{"formula": "Li4H12I3N4Cl", "sg": "Cmc2_1", "xc": "ML-r²SCAN+rVV10", "hole effective mass mp* [m_e]": 4}
{"formula": "C10H9NO4", "sg": "P-1", "xc": "ML-r²SCAN+rVV10", "hole effective mass mp* [m_e]": 8}